# Estimates from a network trained on simulations for materials that may not exist

[ML-r²SCAN+rVV10] Pnma TiSi(210) on I4/mcm BaTe2(112) (remark: this method failed a lab check): work of separation W_sep = 1.1 J m-2
[ML-r²SCAN+rVV10] amorphous In49Zn35Ti16 oxide (remark: a learned potential made the glass): elastic modulus (E) = 105 GPa
[ML-r2SCAN meta-GGA] BaNiO₃ (space group #148): B0 = 106 GPa
[ML-r2SCAN meta-GGA] amorphous W₄₅Ni₃₁P₁₄Mo₁₀ alloy (remark: a learned potential made the glass): density = 14.0 g/cm3
[ML-r2SCAN meta-GGA] Zn3MoO6 (space group Pban), (121) surface: ionization potential (IP) = 6.9 eV
[ML-r2SCAN meta-GGA] AgGaSnS₄ (space group #82) (remark: without LO-TO splitting): top zone-centre optical mode = 365 1/cm
[ML-r2SCAN meta-GGA] AlSi₂₈C₃(100) slab (space group #217): γ_surf = 1.4 J m-2
[ML-r²SCAN+rVV10] SrNdAgSe₃ (space group #20), at 300 K: lattice thermal conductivity κl in the absence of isotopic disorder = 1.0 W/m·K
[ML-r²SCAN with HSE06 band edges] VZn3 on GaN(0001) (remark: this method failed a lab check): electron injection barrier = 0.9 eV
[ML-r2SCAN meta-GGA] La₃Y₂H₁₅C₁₅N₃₀ (space group #160) (remark: without LO-TO splitting): top zone-centre optical mode = 3553 1/cm
[ML-HSE06 with spin–orbit coupling] In₀.₆₂₅Al₀.₃₇₅P/Hg₀.₃₁₂₅Zn₀.₃₇₅Mg₀.₃₁₂₅S₀.₆₈₇₅Se₀.₃₁₂₅, strained to AlP₀.₆₂₅Sb₀.₃₇₅ (001) (remark: this method failed a lab check): VBM of In₀.₆₂₅Al₀.₃₇₅P relative to Hg₀.₃₁₂₅Zn₀.₃₇₅Mg₀.₃₁₂₅S₀.₆₈₇₅Se₀.₃₁₂₅ = 0.5 eV
[ML-r2SCAN meta-GGA] B₂SbP(101) slab (space group #122), from the bulk band edges: ionization potential (IP) = 4.9 eV
[ML-r2SCAN meta-GGA] Co₂₄OsPt₂₃ (space group #8), Pt_Os + Os_Pt antisite pair, charge: 0: antisite pair formation energy (nearby sites) = -0.3 eV
[ML-r2SCAN meta-GGA] Nb₄P₃Se(303̄1) slab (space group #187): γ_surf = 1.9 J m-2
[ML-r2SCAN meta-GGA] amorphous Si67Y27Al6 oxide (remark: a learned potential made the glass): low-frequency dielectric constant = 7.4
[ML-r2SCAN meta-GGA] CrPb electrode on Al₂O₃, with 4.5 interfacial O atoms per nm² (remark: a learned potential made the glass; this method failed a lab check): EWF = 4.7 eV